Machine-learning estimates, not calculations

With ML-r2SCAN, we obtain for interstitial chromium diffusion in Ga2O3 in C2/m (β-phase, charge +1) a migration energy of 0.34 eV.
Calculations on the B_Hf-Li_i pair in m-HfO2 with surrogate HSE06 (remark: shallow levels aren't counted) yield a distance of the -1/-2 level below the conduction band of 0.57 eV.
With ML-estimated HSE06, we obtain for one Si atom in an interstitial position immediately neighbouring the Si interstitial in c-Si a binding energy (positive if they attract) (Si_i(0) + Si_i(0) → Si_i–Si_i(0)) of 3.64 eV.
Calculations on the S-on-Si substitution directly beside an interstitial N atom in 4H-SiC with surrogate HSE06 (remark: shallow levels aren't counted) yield a thermodynamic +2/+1 level above the valence band of 0.22 eV.
With ML-estimated HSE06, we obtain for the As_Si-Na_i complex in α-quartz SiO2 in P3221 a charge-conserving binding energy for As_Si(+1) + Na_i(+1) → As_Si–Na_i(+2) of -1.27 eV.
With ML-estimated HSE06, we obtain for a nearest-neighbor pair of Se replacing a F atom and C replacing a F atom in CaF2 in Fm-3m a binding energy (positive if they attract) (C_F(+5) + Se_F(+1) → C_F–Se_F(+6)) of 0.28 eV.
Calculations on a complex of Li substituting for Sc and Sn in place of one Sc atom in bixbyite Sc2O3 with estimated HSE06 yield a binding energy of the pair in charge state -3 of -0.24 eV.
Calculations on the +5 state of Ta_i in ZrO2 (tetragonal) with ML-r2SCAN yield a rate-limiting migration barrier of 2.86 eV.